Estimated by a model fitted to DFT

Within surrogate r2SCAN+rVV10, hexagonal Al5C3N(0001) grown on rhombohedral CaCN2(01-12) is found to have a separation work of 0.57 J/m2.
I4/m Nb4N5(100) on Cmcm Hf3AlN(010) was studied in surrogate r2SCAN+rVV10, where its separation work equals 4.26 J/m2.
Within surrogate r2SCAN+rVV10, Rh(111) on SnO2(110) (rutile structure) (remark: this method failed a lab check: a work of adhesion's change between two substrates) is found to have an ideal work of separation (W_sep) of 1.84 J/m2.
tetragonal Ti2N(210) grown on rock-salt ThP(100) was studied in surrogate r2SCAN+rVV10, where its separation work equals 2.35 J/m2.
cubic Fe3O4(110) grown on cubic CdS(110) was studied in surrogate r2SCAN+rVV10 (remark: this method failed a lab check: work of separation), where its separation work equals 1.04 J/m2.
fcc Al(100) grown on hexagonal TlInS2(0001) was studied in surrogate r2SCAN+rVV10 (remark: this method failed a lab check: work of separation), where its separation work equals 0.33 J/m2.
Within surrogate r2SCAN+rVV10, hexagonal TaSi2(0001) grown on hexagonal HfB2(0001) is found to have a separation work of 5.23 J/m2.
B20 PdGa(110) grown on ε-Cu15Si4(110) was studied in surrogate r2SCAN+rVV10, where its separation work equals 2.97 J/m2.
Within surrogate r2SCAN+rVV10, TaN(11-20) (P-6m2) grown on orthorhombic Ag3Sn(100) is found to have a separation work of 2.25 J/m2.
P-3m1 Pd3P2S8(0001) on P63mc InN(10-10) was studied in surrogate r2SCAN+rVV10, where its separation work equals 0.39 J/m2.
Within surrogate r2SCAN+rVV10, Fm-3m ScB12(111) on Fm-3m Al(111) is found to have a separation work of 3.49 J/m2.
Fd-3m LuIr2(100) on Cmcm Ta3N5(110) was studied in surrogate r2SCAN+rVV10 (remark: this method failed a lab check: work of separation), where its separation work equals 3.04 J/m2.